Neural-network predictions

When monoclinic AlLi2S3 [Cc, monoclinic] is calculated with ML-r²SCAN, the enthalpy of formation is -1.27 eV per atom.
We ran ML-r²SCAN+rVV10 on the vanadium diselenide–1L tin monosulfide interface and found that its work of adhesion W_adh for rigid separation is 0.37 J m⁻².
When the zirconium nitride (100)–1L bismuth selenide interface is calculated with ML-r²SCAN+rVV10 with HSE06 band edges (remark: this method failed a lab check), the n-type Schottky barrier is -0.89 eV.
We ran ML-r²SCAN on monoclinic Ta4Mg2Br6O7 [P2, monoclinic] (remark: without LO-TO splitting) and found that its ω_max(Γ) is 799 cm⁻¹.
When the bismuth (0001)–1L α-In2Se3 (octahedral indium down) interface is calculated with ML-r²SCAN+rVV10 with HSE06 band edges (remark: this method failed a lab check), the n-type Schottky barrier is -0.43 eV.
When a (111) slab of cubic In3ZnN4 [P-43m, cubic] is calculated with ML-r²SCAN, the vacuum work function is 5.09 eV.
We ran ML-r²SCAN on a (031) slab of orthorhombic Mo4Ta5Si2 [Immm, orthorhombic] and found that its vacuum work function is 4.16 eV.
When the tin (101)–1L tin selenide interface is calculated with ML-r²SCAN+rVV10 with HSE06 band edges (remark: this method failed a lab check), the n-type Schottky barrier is 0.74 eV.
We ran ML-r²SCAN on orthorhombic Cu6Mg5 [Cmmm, orthorhombic] and found that its shear modulus G is 32.2 GPa.
When monoclinic C4H14Cl2Br2O [C2/c, monoclinic] is calculated with ML-r²SCAN+rVV10, the effective mass of electrons is 1.62 m₀.
When a (21-34) slab of rhombohedral ScKO2 [R-3m, rhombohedral] (from the bulk band edges) is calculated with ML-r²SCAN, the ionisation energy is 4.03 eV.
We ran ML-r²SCAN on orthorhombic BiBaSrSbO6 [P222, orthorhombic] and found that its enthalpy of formation is -2.21 eV per atom.
We ran ML-r²SCAN on an isolated Pd solute atom in cubic tantalum [I-43m, cubic] and found that its solution energy E_sol (elemental solute reference) is -0.75 eV.
When the (01-12) surface of LiCrS2 [R-3m] is calculated with ML-r²SCAN, the specific surface energy is 0.71 J m⁻².
We ran ML-HSE on orthorhombic PdTaSc3Ra2O10 [Ima2, orthorhombic] and found that its enthalpy of formation is -2.98 eV per atom.
When monoclinic Co2Tm8Te2AsP3Se4 [C2, monoclinic] is calculated with ML-r²SCAN+rVV10, the bulk elastic modulus is 80 GPa.